All results below come from a machine-learned surrogate that estimates what the named method would give; none is a calculation or measurement. Some random noise has been added.

Q: What is the ML-predicted HSE06 defect-pair binding energy for an extra S atom between lattice sites adjacent to an extra Nb atom between lattice sites in zinc-blende GaAs (remark: all defects neutral)? A: 1.44 eV.
ML-predicted HSE06 predicts the interstitial trapping energy for an extra Nb atom between lattice sites held at a vacancy whose nearest neighbours include three Mg in germanium (remark: all defects neutral) to be 2.34 eV.
In ML-predicted r2SCAN+rVV10, the relaxed adhesion energy (work per area to split the interface, minimized over which surface keeps the impurity) associated with Cu(111) on NiGe(111) (MnP structure) with a sheet density of 1.1e15 N atoms per cm² where the two meet (remark: this method has passed no lab check, and failed one on pairs that react) is 1.2 J/m².
If you need the work of separation after relaxation for Ag(111)/rutile-type IrO2(110) with a sheet density of 1.0e15 Si atoms per cm² between film and substrate (remark: this method has passed no lab check, and failed one on pairs that react), ML-predicted r2SCAN+rVV10 gives about 1.7 J/m².
ML-predicted HSE06 pair dissociation energy (energy needed to split the neutral pair into isolated neutral defects) for a complex of the Sc_Be substitutional defect and Sb at a site normally held by O at nearest-neighbour separation in BeO (P63mc): about 3.3 eV.
